Surrogate-model predictions

{"formula": "low quartz (silica)", "case": "fluorine-lutetium pair (FO–LuSi)", "xc": "ML-estimated DFT-HSE06", "binding energy (positive if they attract) (F_O(-1) + Lu_Si(-1) → F_O–Lu_Si(-2)) [eV]": 0.03}
{"formula": "diamond cubic silicon", "sg": "Fd-3m", "case": "hydrogen-palladium pair (HSi–PdSi)", "xc": "surrogate DFT-HSE06", "binding energy (positive if they attract) (H_Si(-1) + Pd_Si(-1) → H_Si–Pd_Si(-2)) [eV]": 1.46}
{"formula": "hexagonal boron nitride", "case": "chlorine-niobium pair (ClN–NbB)", "xc": "ML-DFT-HSE06", "binding energy (positive if they attract) (Cl_N(+2) + Nb_B(+1) → Cl_N–Nb_B(+3)) [eV]": -0.45}
{"formula": "diamond-cubic Ge", "sg": "Fd-3m", "case": "Bi on Ge's site next to interstitial O", "xc": "ML-predicted DFT-HSE06", "binding energy (positive if they attract) (Bi_Ge(+1) + O_i(0) → Bi_Ge–O_i(+1)) [eV]": 0.01}
{"formula": "w-aluminum nitride", "case": "iron-nitrogen pair (Fe_i–N_i)", "xc": "ML-DFT-HSE06", "binding energy (positive if they attract) (Fe_i(+1) + N_i(+1) → Fe_i–N_i(+2)) [eV]": 0.51}
{"formula": "rutile titanium dioxide", "case": "fluorine-iron pair (FO–FeTi)", "xc": "estimated DFT-HSE06", "binding energy (positive if they attract) (F_O(0) + Fe_Ti(-1) → F_O–Fe_Ti(-1)) [eV]": 0.16}
{"formula": "CuAu-I ordered InGaAs2", "sg": "P-4m2", "case": "vacancy-chlorine pair (V_In–Cl_i), atomically ordered alloy", "xc": "surrogate DFT-HSE06", "binding energy (positive if they attract) (between neutral defects) [eV]": 2.09}
{"formula": "bixbyite indium(III) oxide", "case": "sodium-vacancy pair (NaIn–VO)", "xc": "ML-estimated DFT-HSE06", "binding energy (positive if they attract) (Fermi level at the host's own trapped hole's level) [eV]": 0.64}
{"formula": "cubic yttria", "case": "phosphorus-nickel pair (P_O–Ni_i)", "xc": "surrogate DFT-HSE06", "binding energy (positive if they attract) (P_O(-1) + Ni_i(0) → P_O–Ni_i(-1)) [eV]": 0.76}
{"formula": "wurtzite GaN", "sg": "P63mc", "case": "As on Ga's site next to P on N's site", "xc": "ML-predicted DFT-HSE06", "binding energy (positive if they attract) (As_Ga(+2) + P_N(0) → As_Ga–P_N(+2)) [eV]": 0.43}
{"formula": "β-silicon nitride", "case": "carbon-antimony pair (CSi–SbSi)", "xc": "ML-DFT-HSE06", "binding energy (positive if they attract) (Fermi level at the conduction band's bottom) [eV]": -0.62}
{"formula": "IGZO (InGaZnO4)", "sg": "P2/m", "case": "barium-selenium pair (BaZn–SeO), atomically ordered alloy", "xc": "ML-DFT-HSE06", "binding energy (positive if they attract) (Ba_Zn(0) + Se_O(+2) → Ba_Zn–Se_O(+2)) [eV]": 0.59}
{"formula": "rhombohedral LAO", "case": "calcium-chlorine pair (Ca_Al–Cl_i)", "xc": "ML-estimated DFT-HSE06", "binding energy (positive if they attract) (Ca_Al(+1) + Cl_i(+2) → Ca_Al–Cl_i(+3)) [eV]": 0.59}
{"formula": "rutile tin dioxide", "case": "nitrogen-scandium pair (NO–ScSn)", "xc": "ML-DFT-HSE06", "binding energy (positive if they attract) (N_O(0) + Sc_Sn(-1) → N_O–Sc_Sn(-1)) [eV]": -0.11}
{"formula": "tetragonal STO", "sg": "I4/mcm", "case": "complex of a silicon atom occupying an oxygen lattice site and a vanadium interstitial defect", "xc": "surrogate DFT-HSE06", "binding energy (positive if they attract) (Si_O(+4) + vanadium_i(+2) → Si_O–vanadium_i(+6)) [eV]": -0.05}
{"formula": "zinc-blende AlAs", "sg": "F-43m", "case": "Si on Al's site next to interstitial Fe", "xc": "surrogate DFT-HSE06", "binding energy (positive if they attract) (Si_Al(+1) + Fe_i(0) + e⁻ → Si_Al–Fe_i(0)) [eV]": 0.12}
{"formula": "monoclinic zirconium dioxide", "sg": "P21/c", "case": "carbon-iron pair (CZr–FeZr)", "xc": "ML-predicted DFT-HSE06", "binding energy (positive if they attract) (C_Zr(-4) + Fe_Zr(-2) → C_Zr–Fe_Zr(-6)) [eV]": -0.77}
{"formula": "monoclinic gallium(III) oxide", "case": "bromine-fluorine pair (BrO–FO)", "xc": "ML-DFT-HSE06", "binding energy (positive if they attract) (Fermi level at the conduction band's bottom) [eV]": -0.25}
{"formula": "3C-silicon carbide", "sg": "F-43m", "case": "boron-niobium pair (BC–NbSi)", "xc": "ML-estimated DFT-HSE06", "binding energy (positive if they attract) (Fermi level at the conduction band's bottom) [eV]": 0.7}
{"formula": "alpha-aluminum oxide", "sg": "R-3c", "case": "boron-beryllium pair (BAl–BeAl)", "xc": "estimated DFT-HSE06", "binding energy (positive if they attract) (Fermi level at mid-gap) [eV]": 0.14}
{"formula": "hexagonal lanthana", "sg": "P-3m1", "case": "silver-titanium pair (AgLa–TiLa)", "xc": "estimated DFT-HSE06", "binding energy (positive if they attract) (Fermi level at mid-gap) [eV]": 0.55}
{"formula": "zirconium silicate (ZrSiO4)", "sg": "I41/amd", "case": "nitrogen-niobium pair (NO–NbSi)", "xc": "ML-DFT-HSE06", "binding energy (positive if they attract) (between neutral defects) [eV]": 3.06}
{"formula": "B4 zinc oxide", "case": "nickel-titanium pair (NiZn–TiZn)", "xc": "surrogate DFT-HSE06", "binding energy (positive if they attract) (Fermi level at the conduction band's bottom) [eV]": 0.02}
{"formula": "zinc blende cadmium telluride", "case": "nitrogen-nitrogen pair (NTe–NTe)", "xc": "ML-DFT-HSE06", "binding energy (positive if they attract) (Fermi level at mid-gap) [eV]": -0.34}
{"formula": "cubic diamond (carbon)", "case": "germanium-lithium pair (Ge_C–Li_i)", "xc": "ML-estimated DFT-HSE06", "binding energy (positive if they attract) (Fermi level at the valence band's top) [eV]": 0.27}
{"formula": "zircon-type hafnium silicate", "case": "silver-gallium pair (AgSi–GaSi)", "xc": "ML-predicted DFT-HSE06", "binding energy (positive if they attract) (Ag_Si(+1) + Ga_Si(+1) → Ag_Si–Ga_Si(+2)) [eV]": 0.3}
{"formula": "zinc blende gallium arsenide", "sg": "F-43m", "case": "lithium-tantalum pair (LiGa–TaGa)", "xc": "ML-DFT-HSE06", "binding energy (positive if they attract) (Li_Ga(-2) + Ta_Ga(+2) → Li_Ga–Ta_Ga(0)) [eV]": 1.19}
{"formula": "sinoite (disilicon dinitride oxide)", "case": "molybdenum-carbon pair (Mo_Si–C_i)", "xc": "ML-predicted DFT-HSE06", "binding energy (positive if they attract) (Mo_Si(0) + C_i(0) → Mo_Si–C_i(0)) [eV]": 1.34}
{"formula": "MgO", "sg": "Fm-3m", "case": "F on O's site next to interstitial Co", "xc": "ML-predicted DFT-HSE06", "binding energy (positive if they attract) (F_O(+1) + Co_i(-1) → F_O–Co_i(0)) [eV]": 1.06}
{"formula": "zinc blende ZnS", "case": "carbon-tin pair (CS–SnZn)", "xc": "surrogate DFT-HSE06", "binding energy (positive if they attract) (Fermi level at the conduction band's bottom) [eV]": 0.8}
{"formula": "rutile germania", "sg": "P42/mnm", "case": "arsenic-nickel pair (As_O–Ni_i)", "xc": "estimated DFT-HSE06", "binding energy (positive if they attract) (Fermi level at the valence band's top) [eV]": -2.19}
{"formula": "HZO (HfZrO4)", "sg": "Pc", "case": "nitrogen-carbon pair (N_O–C_i), atomically ordered alloy", "xc": "estimated DFT-HSE06", "binding energy (positive if they attract) (N_O(-1) + C_i(+4) → N_O–C_i(+3)) [eV]": 2.32}